According to ML-r2SCAN+rVV10 with HSE06 band edges, a Ca-site vacancy (V(Ca)) in CaCd3S4 in P-43m, No. 215 (defect formation energy minimized over growth conditions) (remark: further charges may be stable) has a formation energy with Fermi level in mid gap of 2.21 eV.